compound  space group  case  functional  remark  result
Mo3Rh2O12  No. 15  -  ML-r2SCAN+U, with HSE06's ε∞  -  static dielectric constant κ 9
(12-1)-oriented TiCa2Se4 surface  No. 5  -  ML-DFT-r2SCAN  -  meta-GGA (r2SCAN) adsorption energy for *F -0.6 eV
a-Mg31.7Si15.6O32.1N20.5  -  -  ML-DFT-r2SCAN  a learned potential made the glass  per-atom formation energy -2.1 eV atom⁻¹
Au2(SeO3)2(SeO4)  Cmc21  -  ML-r2SCAN and r2SCAN+rVV10  -  static dielectric constant κ 8
ScF  R-3m  -  ML-DFT-r2SCAN  -  plasma energy ħω_p 1.4 eV
nickel disilicide (111) (fluorite structure) covered by potassium(110)  -  -  ML-r2SCAN+rVV10  this method failed a lab check  interface separation energy 1.2 J m⁻²
(331)-oriented SnMn surface  No. 225  -  ML-DFT-r2SCAN  -  surface energy σ 0.8 J m⁻²
Cu2MoO5  C2/m  -  ML-r2SCAN and HSE06  -  static dielectric constant κ 9
cubic rubidium fluoride (100)/monoclinic aluminum niobate (110) interface  -  -  ML-r2SCAN+rVV10  this method failed a lab check  work of separation per unit area 0.8 J m⁻²
(11-1)-oriented La3GeP2AuSe11 surface  No. 1  -  ML-DFT-r2SCAN  -  meta-GGA (r2SCAN) adsorption energy for *H 0.3 eV
Ni2Co6Cd3Rb3S14  No. 5  -  ML-DFT-HSE06  -  predicted bandgap 1.5 eV
TiMnO3  No. 148  V(O)^0 defect, oxygen-rich environment  ML-DFT-r2SCAN  -  energy of formation 5.9 eV
beryllium oxide (11−20) (wurtzite structure) covered by aluminum(001)  -  -  ML-r2SCAN+rVV10 with HSE06 band edges  -  n-type SBH 4.5 eV
(110)-oriented RbCs7 surface  No. 225  -  ML-DFT-r2SCAN  -  vacuum work function 2.0 eV
GaTlSe2  No. 15  -  ML-DFT-r2SCAN  -  r2SCAN electronic dielectric constant 7.7
Sc5Ti3N8  R-3m  -  ML-DFT-PBEsol  -  ρ(300 K) 14 μΩ·cm
(11-1)-oriented Pt2V2MgS8 surface  No. 13  from the bulk band edges  ML-DFT-r2SCAN  -  ionization potential 5.9 eV
lead tungstate (101) (scheelite structure) covered by magnesium(0001)  -  -  ML-r2SCAN+rVV10 with HSE06 band edges  -  n-type SBH 1.1 eV
B3O4(OH)  P1  (001) surface  ML-DFT-r2SCAN  -  surface energy σ 0.4 J m⁻²
amorphous Si62K38 oxynitride with 33% N  -  -  ML-r2SCAN+rVV10  a learned potential made the glass  density ρ 2.6 g cm⁻³
YGa2–AlGaN2(10-10) interface  -  -  ML-r2SCAN with HSE06 band edges  this method failed a lab check  n-type SBH 1.7 eV
(100)-oriented BeBiSiBO6 surface  No. 29  from the bulk band edges  ML-DFT-HSE06  -  ionization potential 7.3 eV
zirconium silicon sulfide/monolayer zirconium nitride chloride contact  -  -  ML-r2SCAN+rVV10 with HSE06 band edges  this method failed a lab check  n-type SBH 0.3 eV
SnMg2S4  No. 15  N(S) defect, defect formation energy minimized over growth conditions  ML-r2SCAN+rVV10 with HSE06 band edges  further charges may be stable  formation energy with the Fermi level at midgap 3.0 eV
interface of InAs0.25P0.75 with In0.8125Ga0.1875P (substrate: InP(001))  -  -  ML-HSE06+SOC  this method failed a lab check  valence-band offset (InAs0.25P0.75 minus In0.8125Ga0.1875P) 0.1 eV
(100)-oriented HfP2Se7 surface  No. 12  -  an ML model of the study of adsorption in HSE06+D4 (starting from r2SCAN+rVV10's structures)  -  HSE06-D4 adsorption energy of CO -0.2 eV
titanium–AlGaAs2(001) interface  -  -  ML-DFT-r2SCAN  -  interfacial energy per unit area (γ_int) -0.7 J m⁻²
CaCe2O5  No. 14  -  ML-DFT-r2SCAN  -  ion-clamped dielectric constant 5.2
hexagonal potassium antimonide (0001) on top of tetragonal tin dioxide (110)  -  -  ML-r2SCAN+rVV10 with HSE06 band edges  -  valence-band offset (K3Sb minus SnO2) 3.2 eV
BaNi3B2O6F2  No. 147  V(O)^0 defect, oxygen-rich environment  ML-DFT-r2SCAN  -  energy of formation 5.8 eV
(112)-oriented Y2PdPtGe surface  No. 107  -  ML-DFT-r2SCAN  -  meta-GGA (r2SCAN) adsorption energy for *O -1.8 eV
Ba3Nb2MoO9  P-3m1  -  ML-r2SCAN+U  without LO-TO splitting  maximum zone-center phonon frequency (no LO-TO splitting) 728 cm⁻¹